Estimates from a network trained on simulations for real and hypothetical materials

ML-r2SCAN+rVV10 run on amorphous Ti13.6Ta10.4Te7.6O68.4 (remark: a learned potential made the glass) finished: material density = 5.72 g/cm3
ML-r2SCAN+rVV10 run on amorphous Sn14.5Ge13.4In3.4Al3.1O65.6 (remark: a learned potential made the glass) finished: material density = 5.51 g/cm3
ML-r²SCAN run on amorphous FeBSe (atomic ratio Fe:B:Se = 81:6:13) (remark: a learned potential made the glass) finished: material density = 7.24 g/cm3
ML-r2SCAN+rVV10 run on amorphous In81Mg11Ge8 oxide (remark: a learned potential made the glass) finished: material density = 6.42 g/cm3